Neural-network predictions for possibly hypothetical materials (not simulated directly):

Calculations on amorphous Be-H-N-La (16 at.% H, 15 at.% N and 13 at.% La, balance Be, mass density 3.048 g cm⁻³) with ML-r2SCAN+rVV10 (remark: a learned potential made the glass) yield a Young's modulus of 277 GPa.